Surrogate-model predictions for known or invented materials (not first-principles results):

Within ML-r²SCAN+rVV10 with HSE06 band edges, Au(111)/rutile-structured MgF2(110) is found to have a Schottky barrier Φ_n of 3.5 eV.
Within ML-r²SCAN+rVV10, Os(0001) (P6_3/mmc)/CdF2(110) (Fm-3m) (remark: this method failed a lab check) is found to have a work per unit area to separate the interface into two free surfaces of 1.3 J/m^2.
Within ML-r²SCAN with hybrid band edges, the interface between a-Si0.9Ge0.1O1.9 and 4H-SiC (remark: a learned potential made the glass; this method failed a lab check) is found to have a CBO (barrier for electrons) of 2.6 eV.
Within ML-DFT-r2SCAN, orthorhombic PdGaO4 in No. 65 is found to have a compression modulus of 213 GPa.
GdScGaAlO6 in P21 was studied in ML-DFT-HSE06, where its static dielectric constant ε_0 equals 19.
monoclinic TlYP2Se6 in No. 4 was studied in ML-r²SCAN+rVV10, where its average electron effective mass equals 1.2 m₀.
a film of IrNi3 on a-SiO2 was studied in ML-DFT-r2SCAN (remark: a learned potential made the glass; this method failed a lab check), where its metal gate effective work function equals 4.4 eV.
Within ML-r²SCAN+rVV10, Co(0001)/fluorite-structured BaF2(110) (remark: this method failed a lab check) is found to have a reversible work per unit area to separate the interface into two free surfaces of 0.4 J/m^2.
Dy2Mo3O12 in P-421m was studied in ML-DD-r²SCANH with spin-orbit coupling (remark: 4f levels left out), where its estimated bandgap equals 6.6 eV.
the BiAlxSc1−xO3 (x = 0.75)/SrTiO3 heterojunction, pseudomorphic on SrTi0.5Ge0.5O3(001) was studied in an ML model of a dielectric-dependent hybrid + spin-orbit coupling (remark: this method failed a lab check), where its ΔE_v (BiAl0.75Sc0.25O3 relative to SrTiO3) equals 0.5 eV.
CaMn2AsN2 in P-1 was studied in ML-DFT-r2SCAN, where its compression modulus equals 52 GPa.
Within ML-DFT-r2SCAN, Sc9ZnSnAs5 in R3m is found to have a rigidity modulus of 45 GPa.
Sm vacancy in Sm2S3 in Pnma (in the growth that favours it most) was studied in ML-r²SCAN+rVV10 with HSE06 band edges (remark: further charges may be stable), where its ΔH_f (E_F = E_VBM + E_g/2) equals 2.2 eV.
Ta2RhSn in C2/m was studied in ML-DFT-r2SCAN, where its formation energy equals -0.3 eV atom⁻¹.
Within ML-r²SCAN with HSE06 band edges, a vacancy on the F sublattice in triclinic Rb2LiAl3F12 in No. 2 (remark: further charges may be stable) is found to have a (0/-) level relative to the valence band maximum of 8.3 eV.
orthorhombic Ce2Au5Ni5 in No. 47 was studied in ML-r²SCAN+rVV10, where its estimated bandgap equals 0.0 eV.
the CaZrO3/LaxY1−xScO3 (x = 0.5) heterojunction, pseudomorphic on SrZr0.25Sn0.75O3(001) was studied in an ML model of a dielectric-dependent hybrid + spin-orbit coupling (remark: this method failed a lab check), where its ΔE_c (La0.5Y0.5ScO3 relative to CaZrO3) equals 0.7 eV.
Within ML-r²SCAN with hybrid band edges, the interface between a-La0.8Sc0.2O1.5 and Si3Ge (remark: a learned potential made the glass; this method failed a lab check) is found to have a CBO (barrier for electrons) of 2.1 eV.
a-Se38Te38Zr24 was studied in ML-DFT-r2SCAN (remark: a learned potential made the glass), where its static relative permittivity ε_r equals 23.
Within ML-DFT-r2SCAN, Mg2NiIr in P4/mmm is found to have an estimated bandgap of 0.0 eV.
Within ML-DFT-r2SCAN, orthorhombic Sr9Ca2YPd16Pt8 in No. 59 is found to have an estimated bandgap of 0.0 eV.
Within ML-DFT-r2SCAN, tetragonal Y4Mn2Zn2InFe8 in No. 127 is found to have a Drude plasma energy ħΩ_p of 2.4 eV.
tetragonal Cu6TaInTe8 in No. 115 was studied in ML-r²SCAN and r²SCAN+rVV10, where its clamped-ion dielectric permittivity ε(∞) equals 10.
Within ML-DFT-r2SCAN, orthorhombic Ga3PdPt2ZnIn2 in No. 38 is found to have a formation energy of -0.5 eV atom⁻¹.
Within an ML model of a dielectric-dependent hybrid + spin-orbit coupling, the BiAlxY1−xO3 (x = 0.25)/CaHfO3 heterojunction, pseudomorphic on LaScO3(001) (remark: this method failed a lab check) is found to have a ΔE_c (CaHfO3 relative to BiAl0.25Y0.75O3) of 1.8 eV.
Within ML-r²SCAN+rVV10, the (110) facet of monoclinic Cs3Sr2PaSe6 in No. 12 is found to have a surface energy per unit area of 0.4 J/m^2.
Within ML-DFT-r2SCAN, Ti8S3 in P-3 is found to have a Drude plasma energy ħΩ_p of 1.7 eV.
triclinic ordered CsKCdSe3.5S0.5 in No. 2 was studied in ML-DD-r²SCANH with spin-orbit coupling, where its estimated bandgap equals 2.9 eV.
the RhTe(10-10) (P6_3/mmc)/ZnS(100) (F-43m) interface, lattice match 2 was studied in ML-r²SCAN+rVV10 with HSE06 band edges (remark: this method failed a lab check), where its Schottky barrier Φ_n equals 2.0 eV.
Within ML-DFT-r2SCAN, tetragonal ordered Sc0.8Al0.2N in No. 87 is found to have a compression modulus of 219 GPa.
Nb3Te/Si(111), with S segregation was studied in ML-DFT-r2SCAN, where its interface energy E_int equals 0.0 J/m^2.
monoclinic CuAsS in No. 5 was studied in ML-r²SCAN and r²SCAN+rVV10, where its static dielectric constant ε_0 equals 15.